Output of a DFT surrogate for possibly hypothetical materials:

compound  symmetry  theory  predicted band gap [eV]
Co6Zn3Ba7N2F26  P-1, no. 2  ML-DFT-HSE06  3.61
Ni2LiRbSi4O12  C2/m, no. 12  ML-DFT-HSE06  2.66
RuV3P4Zr16  Pm, no. 6  ML-DFT-HSE06  0.00
CoMoSeO6  P21212  ML-DFT-HSE06  3.77
Ge2Pd9C3Se4  I41/a, no. 88  ML-DFT-HSE06  0.00
Ta2OF8  P2/c  ML-DFT-HSE06  6.64
CdBa2P2  Ibam, no. 72  ML-DFT-HSE06  1.50
ZnGd6O10  P3121, no. 152  ML-DFT-HSE06  4.72